Properties predicted by machine learning for possibly hypothetical materials (not simulated directly)

| Formula | Method | Result |
|---|---|---|
| cubic SnTe(100)/trigonal SrMg2As2(10-11) | ML-r2SCAN+rVV10 with HSE06 band edges | valence band offset (SnTe relative to SrMg2As2) 0.67 eV |
| Pbca ZnAs(010) on Fm-3m CaF2(111) | ML-r2SCAN+rVV10 with HSE06 band edges | valence band offset (ZnAs relative to CaF2) 5.68 eV |
| cubic GeTe(110)/tetragonal Cu2CdSiTe4(110) | ML-r2SCAN+rVV10 with HSE06 band edges | valence band offset (GeTe relative to Cu2CdSiTe4) 0.57 eV |
| trigonal SrSb2O6(10-11)/cubic RuSi(110) | ML-r2SCAN+rVV10 with HSE06 band edges | valence band offset (SrSb2O6 relative to RuSi) -3.85 eV |
| orthorhombic Cs2S(001)/hexagonal WSe2(0001) | ML-r2SCAN+rVV10 with HSE06 band edges | valence band offset (Cs2S relative to WSe2) 0.65 eV |
| Fm-3m BaO(100) on Pnma MoO3(100) | ML-r2SCAN+rVV10 with HSE06 band edges | valence band offset (BaO relative to MoO3) 2.23 eV |
| cubic CaS(100)/cubic Ba2MgWO6(110), coincidence cell 2 | ML-r2SCAN+rVV10 with HSE06 band edges | valence band offset (CaS relative to Ba2MgWO6) 1.87 eV |
| cubic LiBr(100)/triclinic In4Sn3O12(001) | ML-r2SCAN+rVV10 with HSE06 band edges | valence band offset (LiBr relative to In4Sn3O12) 1.24 eV |